Rough figures, taken from calculations and perturbed at random

When the Cuᵢ-Y_{Hf} complex in baddeleyite-type HfO₂ is calculated with approximate HSE06, the E(1+/0) - E_VBM is 2.81 eV.
When C on Si's site next to Sb on Si's site in zinc-blende SiGe (space group F-43m) (an ordered alloy) is calculated with approximate HSE06 (remark: C_Si–Sb_Si(+1) can rearrange into a lower defect; C_Si(0) can rearrange into a lower defect), the binding energy (neutral defects, positive if bound) is -0.51 eV.
When the Zn_{Ga}-S_{P} complex in GaP is calculated with approximate HSE06, the binding energy (EF at the VBM, positive if bound) is 0.32 eV.
We ran approximate HSE06 on Hfᵢ migration in bixbyite Sc₂O₃ (space group #206) (charge state +2, unpaired electrons: 2) and found that its E_mig for 3D diffusion is 2.28 eV.
When the N_{O}-Cl_{O} complex in alpha-Al₂O₃ (space group #167) is calculated with approximate HSE06 (remark: Cl_O–N_O(+4) may not be converged; the host may rearrange around Cl_O–N_O(+4)), the binding energy (Cl_{O}• + N_{O}••• ⇌ (Cl_{O}–N_{O})••••, positive if bound) is -0.72 eV.
When the Sn_{Si}-S_{Si} complex in Si is calculated with approximate HSE06, the E(2+/1+) - E_VBM is 0.72 eV.
We ran approximate HSE06 on the Al_{Mg}-Al_{Mg} complex in MgO and found that its binding energy (EF at the CBM, positive if bound) is -0.05 eV.
We ran approximate HSE06 on the Va_{In}-Mg_{Zn} complex in monoclinic InGaZnO₄ (space group #10) (an ordered alloy) (remark: the host may rearrange around Mg_Zn–v_In(0); Mg_Zn–v_In(-2) can rearrange into a lower defect; Mg_Zn–v_In can rearrange into a lower defect) and found that its E(0/2−) - E_VBM is 1.15 eV.
When the Sn_{In}-Si_{Ga} complex in CuAu-I ordered In₀.₅Ga₀.₅As (space group #115) (an ordered alloy) is calculated with approximate HSE06, the binding energy (neutral defects, positive if bound) is -0.51 eV.
We ran approximate r²SCAN on Zr migration by the interstitial mechanism in AlN (space group P63mc) (wurtzite, charge +2) and found that its migration barrier within the (0 0 1) plane is 2.01 eV.
We ran approximate HSE06 on the Va_{C}-B_{C} complex in 4H-SiC (space group #186) and found that its binding energy (B_{C}′ + Va_{C}•• ⇌ (B_{C}–Va_{C})•, positive if bound) is 1.46 eV.
When S on N's site next to a vacancy of B in BN (space group F-43m) is calculated with approximate HSE06, the E(1−/2−) - E_VBM is 3.17 eV.
When Brᵢ migration in ordered ferroelectric Hf₀.₅Zr₀.₅O₂ (space group #7) (charge state +1) is calculated with approximate r²SCAN, the barrier to migration in the [0 0 1] direction is 1.33 eV.
When the Va_{O}-Mg_{Zr} complex in monoclinic ZrO₂ is calculated with approximate HSE06, the binding energy (Mg_{Zr}′′ + Va_{O}• ⇌ (Mg_{Zr}–Va_{O})′, positive if bound) is 0.59 eV.
We ran approximate HSE06 on the C_{N}-C_{Ga} complex in GaN (remark: the host may rearrange around C_Ga–C_N(+4); C_Ga–C_N(+4) may not be converged; the host may rearrange around C_N(+3)) and found that its binding energy (C_{Ga}• + C_{N}••• ⇌ (C_{Ga}–C_{N})••••, positive if bound) is 3.05 eV.
When Zn on Sn's site in rutile SnO2 (space group P42/mnm) is calculated with approximate HSE06, the E(1+/0) - E_VBM is 0.48 eV.